Machine-learning estimates for real and hypothetical materials (not first-principles results).

1L-MoSe₂ contacted by Mg(0001) / ML-r²SCAN+rVV10 / unrelaxed work of separation: 0.50 J/m²
In0.125Al0.5625Ga0.3125P/Ge0.96875Sn0.03125 on Si0.125Ge0.875(001) / ML-HSE06 with spin–orbit coupling (remark: this method failed a lab check) / hole barrier from the first layer into the second: -1.33 eV
Zr₇TaTiRe₁₄ (P4̄3m) / ML-r2SCAN meta-GGA / shear modulus: 72 GPa
TlHgInCl₂ (P2₁/m) / ML-r²SCAN+rVV10 / hole mass: 0.53 m_e
HfZr3C4 (Aea2) / ML-r2SCAN meta-GGA / bulk modulus: 230 GPa
monolayer ZrNCl on HfSiS / ML-r²SCAN+rVV10 with HSE06 band edges (remark: this method failed a lab check) / electron barrier: 0.30 eV
a-Sc₀.₃₇Si₀.₃₆Al₀.₁₈Ti₀.₀₉O₁.₇₂ / ML-r2SCAN meta-GGA (remark: a learned potential made the glass) / formation energy: -3.23 eV/atom
Mg₃GeTe₄ (R3m), (112̄0) surface, from the bulk band edges / ML-HSE06 hybrid DFT / ionization potential: 5.28 eV
Ca2SnP (Cmcm) / ML-HSE06 hybrid DFT / estimated band gap: 0.00 eV
PdO₂ bilayer / ML-r²SCAN+rVV10 (remark: this method failed a lab check) / work of separation: 0.384 J/m²
amorphous As29Ge9Te62 / ML-r²SCAN with HSE06's shift (remark: a learned potential made the glass; this method failed a lab check) / estimated Tauc gap: 0.69 eV
Ba₃SiS₅ (I4/mcm), Ba diffusion via vacancies, ion charge: 2, path: the easiest / ML-r²SCAN on a learned potential's paths / migration barrier: 1.11 eV
CuPd(110) on LaAlO3(10−10) (rhombohedral perovskite structure) / ML-r²SCAN+rVV10 with HSE06 band edges / electron barrier: 2.28 eV
Y3Pt3Al (Cmcm) / ML-r2SCAN meta-GGA / resistivity at 300 K: 54 μΩ cm
Th2Pt2BiP (Pmm2) / ML-r²SCAN+rVV10 / estimated band gap: 0.00 eV
amorphous Ge15Te31Se54 / ML-r²SCAN+rVV10 (remark: a learned potential made the glass) / Young's modulus: 15.6 GPa
AgZn₂AlTe₄ (I4̄2m), Al_Zn + Zn_Al antisite pair, charge: 0 / ML-r²SCAN+rVV10 / energy to exchange two nearby atoms: 0.22 eV
YBiO3 (Ibca), (111) surface / ML-r2SCAN meta-GGA / ionization potential: 4.92 eV
MnV(PO₄)₂ (P1) / ML-r²SCAN+U / hole mass: 10.0 m_e
half-Heusler YbPtSb / ML-HSE06 hybrid DFT / estimated band gap: 0.00 eV
C₆H₅AgN₂Zn (P1̄) / ML-HSE06 hybrid DFT / estimated band gap: 4.09 eV
VPd₂/CdTe(110) stack / ML-r²SCAN with HSE06 band edges (remark: this method failed a lab check) / electron barrier: 0.11 eV
CuZn(110) on Li3PO4(110) (lithiophosphate structure) / ML-r²SCAN+rVV10 (remark: this method failed a lab check) / work of separation: 0.43 J/m²
amorphous Sn79Ga11Mg10 oxide / ML-r²SCAN+rVV10 (remark: a learned potential made the glass) / formation energy: -1.85 eV/atom